According to ML-HSE06, BaOs(NO₄)F (No. 19) has an electronic contribution to the dielectric constant of 3.3.

According to ML-r2SCAN, Mg2NbN3 (Cmc21) has an electronic contribution to the dielectric constant of 5.1.

At the ML-r2SCAN+U and HSE06 level, SrFe2(SO3)4 (P2/m) shows an electronic contribution to the dielectric constant of 3.3.

According to ML-HSE06, BiMnO(NbO4) (P-1) has an electronic contribution to the dielectric constant of 4.2.

At the ML-r2SCAN level, NaLaS2 (Fd-3m) shows a r2SCAN electronic dielectric constant of 4.8.

At the ML-HSE06 level, Sr2H11C2NO2 (P-4) shows an electronic contribution to the dielectric constant of 2.6.

According to ML-HSE06, CdZn4S4Se (Imm2) has an electronic contribution to the dielectric constant of 5.4.

According to ML-HSE06, Sc₂TeS₂ (No. 71) has an electronic contribution to the dielectric constant of 7.6.

At the ML-r2SCAN level, BaCo₂SnO₆ (No. 38) shows a r2SCAN electronic dielectric constant of 4.8.

According to ML-r2SCAN, BaHo₂Hf₄S₁₂ (No. 12) has a r2SCAN electronic dielectric constant of 5.7.

According to ML-HSE06, Ca₂Ti₄CuSnO₁₂ (No. 36) has an electronic contribution to the dielectric constant of 5.2.

At the ML-r2SCAN level, RbAgCrO₄ (No. 159) shows an electronic contribution to the dielectric constant of 3.4.

According to ML-r2SCAN+U and PBEsol+U, BaNdCo₃P₂O₁₂ (No. 51) has an electronic contribution to the dielectric constant of 4.9.

According to ML-HSE06, CuAlSi2O6 (C2/c) has an electronic contribution to the dielectric constant of 2.8.

According to ML-HSE06, SmAsO₃ (No. 2) has an electronic contribution to the dielectric constant of 3.8.

According to ML-HSE06, V₂C₂S₇ (No. 2) has an electronic contribution to the dielectric constant of 6.6.

According to ML-HSE06, on the structure from r2SCAN, Ti₃GeO₈ (No. 65) has a HSE06 electronic dielectric constant of 5.6.

At the ML-HSE06 level, Cr₆Sb₈O₂₅ (No. 2) shows an electronic contribution to the dielectric constant of 4.8.

At the ML-r2SCAN level, Zn(N₃)₂ (No. 5) shows an electronic contribution to the dielectric constant of 2.8.

According to ML-r2SCAN, Ba₂MgAlN₃ (No. 2) has a r2SCAN electronic dielectric constant of 6.0.

According to ML-r2SCANh, ordered MgBiAsSe₀.₁₂₅S₀.₈₇₅ (No. 2) has an electronic contribution to the dielectric constant of 12.

At the ML-r2SCAN level, TlBa₂BiO₆ (No. 14) shows an electronic contribution to the dielectric constant of 6.3.

At the ML-r2SCAN level, In₂Nb₂O₇ (No. 1) shows an electronic contribution to the dielectric constant of 6.0.

At the ML-HSE06 level, C₉H₆N₁₂Y₄Zn₄ (No. 160) shows an electronic contribution to the dielectric constant of 3.6.

According to ML-r2SCAN, ordered Ge₀.₁₂₅Si₀.₈₇₅C (No. 25) has a r2SCAN electronic dielectric constant of 6.7.

According to ML-HSE06, Zn₂VN₃ (No. 36) has an electronic contribution to the dielectric constant of 7.2.

According to ML-HSE06, Na(O₂)F (No. 20) has an electronic contribution to the dielectric constant of 2.1.

According to ML-r2SCAN, Ce₃NpO₈ (No. 166) has an electronic contribution to the dielectric constant of 7.3.

According to ML-r2SCAN, BiBS₃O₁₂ (No. 1) has a r2SCAN electronic dielectric constant of 2.9.

At the ML-r2SCAN level, ordered Mo₆PoSe₅.₅S₅.₅ (No. 8) shows a r2SCAN electronic dielectric constant of 13.

According to ML-r2SCAN and r2SCAN+rVV10, CsTmSiS4 (P212121) has an electronic contribution to the dielectric constant of 4.3.

At the ML-r2SCAN and r2SCAN+rVV10 level, ordered CsSmSn₀.₇₅Ge₀.₂₅Se₄ (No. 19) shows an electronic contribution to the dielectric constant of 5.6.